Estimated by a model fitted to DFT

{"formula": "Cmcm TaB(010) on Pc Ag2ZnSiS4(010)", "xc": "ML-estimated r2SCAN+rVV10", "remark": "this method failed a lab check: work of separation", "interfacial work of separation [J m-2]": 2.49}
{"formula": "Ba3P2O8(0001) on an YPtSb(100) substrate", "xc": "ML-estimated r2SCAN+rVV10", "interfacial work of separation [J m-2]": 0.38}